Estimated by a model fitted to DFT

Within estimated HSE, Nb on Hf's site next to Ta on Hf's site in monoclinic HfO2 (P21/c) is found to have a binding energy (positive if they attract) (Nb_Hf(0) + Ta_Hf(+1) → Nb_Hf–Ta_Hf(+1)) of 0.06 eV. K_i-H_i in alpha-quartz silicon(IV) oxide was studied in ML-estimated HSE, where its binding energy (positive if they attract) (H_i(-1) + K_i(+1) → H_i–K_i(0)) equals 1.84 eV. Within ML-HSE, O_C-Bi_C in cubic carbon (#227) is found to have a binding energy (positive if they attract) (Fermi level at the valence band's top) of 1.62 eV. Within surrogate r²SCAN, N interstitial migration in hexagonal carborundum (#186) (4H, q = +1) is found to have a migration barrier of 2.43 eV. Be on Al's site next to C on O's site in α-Al2O3 (R-3c) was studied in ML-predicted HSE, where its binding energy (positive if they attract) (Be_Al(-1) + C_O(-2) → Be_Al–C_O(-3)) equals -0.69 eV. O_i-Cr_i in elemental silicon was studied in ML-HSE, where its binding energy (positive if they attract) (Cr_i(0) + O_i(0) → Cr_i–O_i(0)) equals 0.55 eV. Within ML-estimated HSE, Ni_i-Cd_Ga in monoclinic gallium sesquioxide (remark: shallow levels aren't counted) is found to have a transition level above valence band (0/-1) of 3.65 eV. Within estimated HSE, Ca migration by the vacancy mechanism in TiO2 (I41/amd) (anatase, on Ti's site, paired with a vacancy of Ti, charge -6) is found to have a migration barrier of 2.15 eV. Within surrogate HSE, Si_B-C_B in hexagonal boron nitride is found to have a binding energy (positive if they attract) (between neutral defects) of 0.94 eV. Ge interstitial migration in tetragonal zirconium(IV) oxide (#137) (tetragonal, q = +4) was studied in surrogate HSE, where its migration barrier equals 2.3 eV. A vacancy of Be next to interstitial Co in wurtzite BeO (P63mc) was studied in ML-estimated HSE (remark: shallow levels aren't counted), where its transition level above valence band (0/-1) equals 5.4 eV. W_Hf-Re_Hf in monoclinic hafnium zirconate (#7) (ordered arrangement of the alloy atoms) was studied in ML-predicted HSE, where its binding energy (positive if they attract) (Re_Hf(-2) + W_Hf(-3) → Re_Hf–W_Hf(-5)) equals -0.05 eV. Within ML-HSE, N_i-Be_i in gallium(III) antimonide is found to have a binding energy (positive if they attract) (Be_i(0) + N_i(-1) → Be_i–N_i(-1)) of 0.82 eV.